# Learned estimates of DFT results for materials that may not exist

- C18H28CoI14O2Se2 [P-1]: ML-r2SCAN+rVV10 CBM effective mass 6 m0
- Cd5H24C18N4Cl2O8 [P2_1/c]: ML-r2SCAN+rVV10 CBM effective mass 2.5 m0
- KBa2P5 [Cmc21]: ML-r2SCAN+rVV10 CBM effective mass 0.7 m0
- TaCu3SeS3 [R3m]: ML-r²SCAN CBM effective mass 1.2 m0